1. BaSr₂₆Zr₄O₃₈ (space group P1): ML-vdW-DF-cx formation energy -2.85 eV per atom
2. RhSi/CdSe(10-10) interface: ML-DFT-r2SCAN interface energy 1.41 J/m²
3. NaTbSeS (space group C2/m): ML-DFT-r2SCAN (remark: without LO-TO splitting) highest zone-center phonon 249 cm⁻¹
4. amorphous Zn0.7Zr0.3O1.3 on GaN: ML-r²SCAN with hybrid band edges (remark: a learned potential made the glass; this method failed a lab check) electron barrier 0.32 eV
5. Pd(001) on a Li₂O(110) substrate: ML-r²SCAN+rVV10 with HSE06 band edges electron barrier 4.05 eV
6. Cr₃(SeO₄)₂·4H₂O (space group P2₁/c): ML-r²SCAN+U shear modulus 31.7 GPa
7. BaW4O12 (space group P3m1): ML-DFT-r2SCAN formation energy -2.47 eV per atom
8. non-crystalline Ge₄₁Se₂₅Sb₂₀Te₁₄: ML-r²SCAN+D3 (remark: a learned potential made the glass) formation energy -0.01 eV/atom
9. Mo, Rh as a dilute alloying solute: ML-DFT-r2SCAN heat of solution from its element 0.60 eV
10. Ti₄MnFe₃Au₈ (space group C2/m), (111) face: ML-DFT-r2SCAN adsorption energy of H by r2SCAN -0.54 eV
11. TlBi₃ (space group R-3m), (10-14) face: ML-DFT-r2SCAN adsorption energy of F by r2SCAN -0.35 eV
12. CdHf3N4 (space group Pm-3m), neutral N vacancy, N-rich: ML-DFT-r2SCAN formation energy 2.27 eV
13. ZnTiO₃ (space group R-3), Al_{Zn} center, at the allowed chemical potentials that minimize its formation energy: ML-r²SCAN with HSE06 band edges (remark: further charges may be stable) formation energy with Fermi level in mid gap -0.54 eV
14. BaBi2F8 (space group C2/m): ML-DFT-r2SCAN bulk modulus 74 GPa
15. CaCu8Te4S (space group P2): ML-DFT-HSE06 predicted band gap 0.81 eV
16. Rb₆OSe₂ (space group P-3m1): ML-DFT-r2SCAN electronic permittivity by r2SCAN 3.45